Cl4 Cr1 Na1 (space group #74)
functional: ML-r2SCAN+U
isochoric specific heat at 298 K: 0.642 J/(g K)

As1 Ga1 Si2 (space group #31)
functional: ML-r2SCAN+rVV10
isochoric specific heat at 298 K: 0.429 J/(g K)

Al3 B4 La1 O12 (space group #155)
functional: ML-DFT (r2SCAN)
isochoric specific heat at 298 K: 0.641 J/(g K)

B1 Fe1 Ni3 Pd1 (space group #191)
functional: ML-DFT (r2SCAN)
isochoric specific heat at 298 K: 0.373 J/(g K)

strontium chromate (SrCrO4) (space group #147)
functional: ML-DFT (r2SCAN)
isochoric specific heat at 298 K: 0.552 J/(g K)

MgCo6Ge6 (space group P6/mmm)
functional: ML-DFT (r2SCAN)
isochoric specific heat at 298 K: 0.367 J/(g K)

ordered HoTa0.5Nb0.5B2C2 (space group #129)
functional: ML-DFT (r2SCAN)
isochoric specific heat at 298 K: 0.287 J/(g K)

Mg1 O4 Si1 Sr1 (space group #3)
functional: ML-r2SCAN+U
isochoric specific heat at 298 K: 0.601 J/(g K)

F5 Sc1 Zn1 (space group #15)
functional: ML-DFT (r2SCAN)
isochoric specific heat at 298 K: 0.721 J/(g K)

Mg2 O8 P2 Pd1 (space group #2)
functional: ML-DFT (r2SCAN)
isochoric specific heat at 298 K: 0.615 J/(g K)

Ba2Mg7F18 (space group P-1)
functional: ML-r2SCAN+U
isochoric specific heat at 298 K: 0.713 J/(g K)

Ag1 O10 P2 V2 (space group #1)
functional: ML-r2SCAN+U
isochoric specific heat at 298 K: 0.581 J/(g K)

Ag4 Al1 (space group #87)
functional: ML-DFT (r2SCAN)
isochoric specific heat at 298 K: 0.262 J/(g K)

Ca2 F6 Rb1 (space group #2)
functional: ML-DFT (r2SCAN)
isochoric specific heat at 298 K: 0.720 J/(g K)

NaBTe2 (space group I4/mcm)
functional: ML-r2SCAN+rVV10
isochoric specific heat at 298 K: 0.306 J/(g K)

Ag1 Bi1 Se2 (space group #62)
functional: ML-r2SCAN+rVV10
isochoric specific heat at 298 K: 0.205 J/(g K)

Na3ScU2N6 (space group C2/m)
functional: ML-DFT (r2SCAN)
isochoric specific heat at 298 K: 0.360 J/(g K)

In2 K1 Se4 Tl1 (space group #124)
functional: ML-r2SCAN+rVV10
isochoric specific heat at 298 K: 0.242 J/(g K)

C5H5ClSrN2O3 (space group C2/c)
functional: ML-r2SCAN+rVV10
isochoric specific heat at 298 K: 0.766 J/(g K)

Ba1 Ge2 O6 Sn1 (space group #139)
functional: ML-DFT (r2SCAN)
isochoric specific heat at 298 K: 0.396 J/(g K)

B1 La1 Pt1 S2 Se3 (space group #11)
functional: ML-DFT (r2SCAN)
isochoric specific heat at 298 K: 0.274 J/(g K)

F5 In1 Mg1 (space group #15)
functional: ML-DFT (r2SCAN)
isochoric specific heat at 298 K: 0.625 J/(g K)

C2 Sc1 W1 (space group #141)
functional: ML-DFT (r2SCAN)
isochoric specific heat at 298 K: 0.288 J/(g K)

S1 Sr3 Te2 (space group #164)
functional: ML-r2SCAN+rVV10
isochoric specific heat at 298 K: 0.265 J/(g K)